Machine-learning estimates, not calculations

Within ML-r2SCAN meta-GGA, migration of the silver interstitial in Sc2O3 (scandium oxide) [Ia-3] (bixbyite, neutral charge state) is found to have a migration barrier of 1.06 eV.
Within ML-HSE06 hybrid DFT, the (Be_Hf–V_Hf) defect complex in monoclinic hafnium oxide [P2_1/c] (remark: shallow levels aren't counted) is found to have a (-/2-) thermodynamic transition level above the valence band edge of 1.72 eV.
Within ML-estimated HSE06 hybrid DFT, the (Mg_Hf–W_Zr) defect complex in HfZrO4 (HZO) [Pc] (ordered alloy phase) (remark: shallow levels aren't counted) is found to have a (2-/3-) thermodynamic transition level above the valence band edge of 5.06 eV.
Within ML-HSE06 hybrid DFT, the (Si_C–Co_i) defect complex in diamond (carbon) (remark: shallow levels aren't counted) is found to have a (+/0) thermodynamic transition level above the valence band edge of 3.83 eV.
Within ML-HSE06 hybrid DFT, F on O's site next to Re on Ce's site in ceria (CeO2) [Fm-3m] (remark: shallow levels aren't counted) is found to have a (3+/2+) thermodynamic transition level above the valence band edge of 2.57 eV.
Within surrogate HSE06 hybrid DFT, the (Au_Si–S_C) defect complex in 4H-silicon carbide (remark: shallow levels aren't counted) is found to have a (+/0) thermodynamic transition level above the valence band edge of 0.88 eV.
The (Ge_Mo–Sn_Mo) defect complex in 2H-molybdenum disulfide [P6_3/mmc] was studied in surrogate HSE06 hybrid DFT (remark: shallow levels aren't counted), where its (0/-) thermodynamic transition level below the conduction band edge equals 1.36 eV.
Cr migration by the vacancy mechanism in Au [Fm-3m] (fcc, on Au's site, paired with a vacancy of Au) was studied in ML-estimated r2SCAN meta-GGA, where its migration barrier equals 0.76 eV.